Formula	Theory	Result
Fm-3m PbSe(110) on Cmc21 Sr2Nb2O7(010)	ML-r2SCAN+rVV10 with HSE06 band edges	valence band lineup (PbSe measured from Sr2Nb2O7) 3.2 eV
calcium zirconate (001)/hexagonal zinc sulfide (10-10) [4H polytype]	ML-r2SCAN+rVV10 with HSE06 band edges	valence band lineup (CaZrO3 measured from ZnS) -1.7 eV
RuAl2(001)/bismuth oxyiodide (001)	ML-r2SCAN+rVV10 with HSE06 band edges	valence band lineup (RuAl2 measured from BiOI) 2.7 eV
P42/mnm MgF2(100) on F-43m AlP(100)	ML-r2SCAN+rVV10 with HSE06 band edges	valence band lineup (MgF2 measured from AlP) -6.0 eV